Values estimated by a neural network for possibly hypothetical materials (not simulated directly).

ML-r2SCAN run on Ag₂NiZn₃ (No. 123) finished: maximum Drude plasma frequency = 7.9 eV